ML-r²SCAN+rVV10 gives GaInSbSe4 in P4/nnc, tetragonal an estimated lowest direct bandgap including spin-orbit interaction of 1.79 eV.

ML-hybrid DFT (HSE06) gives InNaFr2Br6 in Fm-3m, cubic an estimated lowest direct bandgap including spin-orbit interaction of 2.98 eV.

ML-DFT (r2SCAN) gives BaSO3 in P21/m, monoclinic an estimated lowest direct bandgap including spin-orbit interaction of 4.91 eV.

ML-r²SCAN+rVV10 gives AgPuLiRb4Br9 in P2/m, monoclinic an estimated lowest direct bandgap including spin-orbit interaction of 1.04 eV.

ML-hybrid DFT (HSE06) predicts that Ba8As5Br in I-4, tetragonal has an estimated lowest direct bandgap including spin-orbit interaction of 1.56 eV.

ML-hybrid DFT (HSE06) predicts that Ra2SPoO6 in Fm-3m, cubic has an estimated lowest direct bandgap including spin-orbit interaction of 1.75 eV.

ML-hybrid DFT (HSE06) predicts that ZnLaCsS3 in Cmcm, orthorhombic has an estimated lowest direct bandgap including spin-orbit interaction of 3.67 eV.

ML-DFT (r2SCAN) predicts that KSr3IrO6 in R-3c has an estimated lowest direct bandgap including spin-orbit interaction of 0.39 eV.